1. Mg$_3$O(OH)$_4$ [Pc]: ML-r2SCAN+U+rVV10 shifted to the HSE06 gap Abbe number V$_d$ 69
2. La$_2$Ru$_3$Zn [R$\bar{3}$m]: ML-DFT-r2SCAN solar absorptance α$_s$ (opaque) 36.0 %